Machine-learning estimates, not calculations

According to ML-estimated r2SCAN+rVV10, an YTaO4(010)/NaCl(100) stack has a work of separation of 0.4 J/m². According to ML-estimated r2SCAN+rVV10, a SrTl(110)/SrGd2O4(001) stack (remark: this method failed a lab check: work of separation) has a work of separation of 1 J/m².